Machine-learning estimates, not calculations

Crystal, Functional, Interfacial work of separation [J/m2]
film of V(100) [Im-3m] on TaAs(001) [I41md], ML-predicted r2SCAN+rVV10, 4.79